ML-r²SCAN+rVV10 predicts that LuBeZn3CuP4 [P21/c] has a mean lattice thermal conductivity with one isotope of each element at 300 K by the Boltzmann equation in r2SCAN of 2.52 W/(m K). ML-r²SCAN gives a (221)-oriented surface of SmTm3S6 [C2] (remark: 4f levels left out) an ionization energy of 5.88 eV. ML-r²SCAN+rVV10 with HSE06 band edges gives Na(110) on a LiCl(110) substrate an electron barrier of 2.32 eV. ML-HSE gives the O self-interstitial in Si4B4O7N4H2 [Pm] (remark: further charges may be stable) a transition level above valence band (0/-1) of 2.76 eV.